ML estimates for real and hypothetical materials (not calculations)

Q: What does ML-r2SCAN give for tetragonal PdNi$_6$SeS [P4$_1$, #76]?
A: The interband ε2 (0.75 eV) is 56.

Q: What does ML-r2SCAN give for Rh6Pt2B [Fm-3m]?
A: The interband ε2 (0.75 eV) is 99.